Compound & Symmetry & Theory & Bulk over shear modulus \\
\hline
Zr$_2$BaLiF$_{11}$ & I4/m, #87 & ML-r2SCAN & 2.13 \\